Surrogate-model predictions

ML-predicted HSE06 run on β-Ga2O3 in C2/m, nearest-neighbor pair of an oxygen interstitial and substitutional nitrogen on the oxygen sublattice finished: binding energy associated with N_O(+1) + O_i(+1) → N_O–O_i(+2) = 1.64 eV
estimated HSE06 run on silicon, Co_i interstitial next to a Na_i interstitial (remark: shallow levels aren't counted) finished: E(+2/+1) − E_VBM = 0.71 eV
surrogate HSE06 run on 4H-SiC, Mg on C's site next to N on C's site finished: binding energy (positive if they attract) (Mg_C(+2) + N_C(+1) → Mg_C–N_C(+3)) = -0.32 eV
estimated HSE06 run on wurtzite AlN in P63mc, Mg_Al substitution beside Fe at an Al site finished: binding energy of the complex formed via Fe_Al(-1) + Mg_Al(-1) → Fe_Al–Mg_Al(-2) = -0.5 eV
estimated HSE06 run on InGaZnO4 in P2/m, As_O substitution beside Ag in place of one In atom, an ordered alloy finished: complex binding energy, Ag_In(-1) + As_O(+2) → Ag_In–As_O(+1) = 3.12 eV
estimated HSE06 run on β-Si3N4, O on N's site next to Ta on Si's site finished: binding energy of the neutral pair = 2.18 eV
ML-estimated HSE06 run on wurtzite GaN in P63mc, nearest-neighbour configuration of Hf occupying one Ga site and an interstitial Be atom finished: binding energy (positive if they attract) (Hf_Ga(+1) + Be_i(+2) → Hf_Ga–Be_i(+3)) = -0.89 eV
surrogate HSE06 run on cubic diamond (C), complex of the Zr_C substitutional defect and substitutional P on the C site at nearest-neighbour separation (remark: shallow levels aren't counted) finished: ε(+1/0) above the valence band maximum = 4.33 eV
surrogate HSE06 run on polar orthorhombic HfO2, Ta_Hf-W_Hf complex (remark: shallow levels aren't counted) finished: transition level above valence band (+1/0) = 4.59 eV
ML-HSE06 run on 2H-WS2 in P63/mmc, Mg on W's site next to Y on W's site finished: binding energy (positive if they attract) (between neutral defects) = 1.43 eV
ML-HSE06 run on zinc-blende GaAs, H interstitial beside Mn at a Ga site finished: binding energy of the complex formed via Mn_Ga(-1) + H_i(-1) → Mn_Ga–H_i(-2) = -0.05 eV
estimated HSE06 run on monoclinic ZrO2, nearest-neighbor pair of an extra, interstitial Cl atom and Nb at a Zr site (remark: shallow levels aren't counted) finished: E_C − ε(-1/-2) = 0.64 eV
ML-estimated HSE06 run on zinc-blende SiGe, extra Be atom between lattice sites as a nearest neighbour of substitutional Ca on the Ge site, an ordered alloy finished: complex binding energy with E_F at the valence band's top = 1.16 eV
ML-estimated HSE06 run on HfZrO4 in Pc, 1NN complex of W on the Hf sublattice with Ti at a site normally held by Hf, an ordered alloy finished: complex binding energy for total charge +3 = 0.05 eV
surrogate HSE06 run on ZB InP, Zr on In's site next to a vacancy of P finished: complex binding energy with E_F at mid-gap = -0.23 eV
estimated HSE06 run on low quartz (SiO2), interstitial K next to interstitial O finished: reaction energy gain for K_i(+1) + O_i(0) → K_i–O_i(+1) = 0.35 eV
ML-HSE06 run on diamond-cubic Ge in Fd-3m, Zn on Ge's site next to interstitial O finished: charge-conserving binding energy for Zn_Ge(-2) + O_i(0) + 2 h⁺ → Zn_Ge–O_i(0) = 0.21 eV
surrogate HSE06 run on BN in F-43m, substitutional strontium on the boron sublattice next to a chlorine interstitial finished: binding energy of the pair in charge state +1 = 1.36 eV
estimated r2SCAN run on TiO2 in I41/amd, interstitial Te atoms, q = 0, anatase finished: migration energy = 0.99 eV
ML-estimated HSE06 run on sinoite (Si2N2O), nearest-neighbour configuration of interstitial H and a vacancy on the O sublattice finished: pair binding energy (v_O(0) + H_i(+1) → v_O–H_i(+1)) = 1.33 eV
ML-estimated HSE06 run on tetragonal SrTiO3 in I4/mcm, Al at a site normally held by Sr as a nearest neighbour of a single Ga atom replacing Ti (remark: shallow levels aren't counted) finished: ε(+2/0) measured down from the conduction band edge = 2.95 eV
ML-predicted HSE06 run on bulk 2H-WSe2, nearest-neighbor pair of Te in place of one Se atom and O on the Se site finished: binding energy (positive if they attract) (O_Se(0) + Te_Se(0) → O_Se–Te_Se(0)) = 0.1 eV
ML-HSE06 run on θ-Al2O3, one Co atom in an interstitial position immediately neighbouring Sb occupying one Al site finished: neutral-state association energy = 0.87 eV
surrogate HSE06 run on In0.5Ga0.5As, with In and Ga in alternate (001) planes (the real alloy is mostly random), substitutional Al on the Ga sublattice paired with a Fe interstitial (remark: shallow levels aren't counted) finished: +1/0 thermodynamic level below the CBM = 0.04 eV
ML-predicted HSE06 run on ZnSe, Sn_int, q = +4, zinc-blende finished: rate-limiting migration barrier = 1.66 eV
ML-estimated HSE06 run on bixbyite In2O3, Ca on In's site next to Mo on In's site (remark: shallow levels aren't counted) finished: E(+2/+1) − E_VBM = 2.02 eV
estimated HSE06 run on rhombohedral LaAlO3, B-on-Al substitution in the first coordination shell of Ge occupying one La site finished: binding energy (positive if they attract) (Fermi level at the valence band's top) = 0.41 eV